However they are worded, all statements below give machine-learned estimates of the named method's results, not calculations or measurements. Some random noise has been added.

Question: For a single Zn interstitial at the HfSi2/SiGe(001) interface (remark: an idealized interface), what is the bulk-to-interface transfer energy (dopant energy at the best interface site minus that in the semiconductor) in ML-r2SCAN? Answer: about -2.0 eV.
The ML-r2SCAN prediction for the work of adhesion (energy per area to part the interface into relaxed surfaces, leaving the impurity where the energy is lower) of Mo(110) deposited over 8.5 atoms of C per square nanometre on Ga2O3(100) (β-gallia structure) (remark: not checked against measurements) is about 0.5 J/m².
With ML-HSE06, the trapping energy (energy released when the neutral cluster binds one more neutral interstitial) for a vacant site bordered by two Al in substitutional positions in germanium after capturing an extra Zn atom between lattice sites is 3.8 eV.
For a single GaAs2V defect in silicon, we find the ML-HSE06 vacancy-dopant cluster binding energy (amount by which the neutral cluster lies below all its isolated neutral parts) to be 4.87 eV.
Evaluating the segregation energy per atom (most stable interface position minus a position inside the semiconductor) for a substitutional S atom at the buried interface of amorphous Al0.8Y0.2O1.5-covered Ge(001) (remark: an idealized interface; a learned potential made the glass) with ML-r2SCAN gives -1.2 eV.
With exchange and correlation described by ML-r2SCAN, the interface segregation energy for a substitutional P atom at the WGe2/Si(001) interface (remark: an idealized interface) is -0.6 eV.
Density functional theory with ML-r2SCAN puts the dopant segregation energy (best interface site relative to the semiconductor interior, negative if the interface is preferred) for an interstitial S atom placed at the YCu2 (relaxed from COD 2310298)-on-SiGe(001) interface (remark: an idealized interface) at -5.4 eV.
Within ML-r2SCAN, the relaxed separation energy per unit area for a layer of Au(001) on a substrate of CuAl2-type Ta2B(101) with an amount of O equivalent to 2/3 ML sandwiched between them (remark: not checked against measurements) comes to about 0.6 J/m2.
In ML-HSE06, the interstitial binding energy (relative to the existing neutral cluster and a distant neutral interstitial, positive if bound) associated with an interstitial O atom bound to a vacancy with three Al on neighbouring lattice sites in Ge (Fd-3m) is 4.75 eV.
With exchange and correlation described by ML-r2SCAN, the minimum segregation energy (interface minus semiconductor interior, at the most favourable site) for a single Zr interstitial at the junction of GdSi2 and Ge(111) (remark: an idealized interface) is about -2.5 eV.
Using ML-r2SCAN, we find that the interfacial work of separation for W(110) in contact with ZnO(10-10) (wurtzite structure) across an interface containing 7.0e14 atoms/cm² of H (remark: not checked against measurements) is 1.34 J/m2.
The table lists the ML-r2SCAN interfacial segregation energy (energy at the preferred interface site, taking the semiconductor interior as zero) for substitutional In on the Si site at the plane of contact between amorphous Sc0.9Al0.1O1.5 and Si(001) (remark: an idealized interface; a learned potential made the glass) as -0.3 eV.
According to ML-HSE06, the defect-pair binding energy (all species neutral, positive for attraction) for a complex of As at a site normally held by In and H occupying one O site at nearest-neighbour separation in In2O3 equals 1.4 eV.
Based on ML-r2SCAN, the segregation energy (best interface site versus semiconductor bulk, negative values favour pile-up) for Bi on the Ge sublattice at the Ge(111) face beneath a layer of BaSi (relaxed from COD 2311051) (remark: an idealized interface) is estimated at -2.03 eV.
With ML-r2SCAN, the relaxed film-substrate work of separation for the Ag(001)-on-IrO2(100) (rutile structure) interface carrying F at a dose of 1.2e15 cm^-2 (remark: not checked against measurements) is 1.63 J/m2.
We consider Ni at an interstitial site directly beside a single Fe atom replacing Ge in SiGe (F-43m) (remark: all defects neutral), for which the ML-HSE06 binding energy is about 1.3 eV.
